Estimates, from a fitted model

compound | ML-estimated room-temperature thermal conductivity [W/m·K]
Ag₃NbS₂.₆₄Se₁.₃₆: 0.75
LiAlS2: 10.4
MgPtSb: 47.5
MgGeAs₂: 8.4
La3GaO6: 2.80
Pr₅Zr₃Bi₂Sb₃: 7.1
Dy₆I₇: 1.02
Pn-3m Zn2S: 4.11
K6Ti3GaP7: 1.84
EuCo₁.₀₈₅Ir₀.₀₀₇₉Ni₀.₇₇₇₂As₂: 10.1
Al₀.₇B₀.₃N: 19.9
Hf₀.₁Si₀.₉S₂: 3.14
LiHoW₂O₈: 2.77
Ca₃EuAs₀.₀₁Sb₁.₉₉O₉: 3.16
AuGaTe₂: 2.21
TiCoSe3: 2.21
Al₂Zn₂O₅: 9.6
Cu2Pt(BrO3)6: 1.95
YSbRu: 11.4
CsBaF₃: 1.55
Rb₂Ge₈Se₁₇: 0.73
KBiTe₂: 0.78
P2₁/m Ca₂TaSnO₆: 2.50
Li₂YLuH₈: 3.25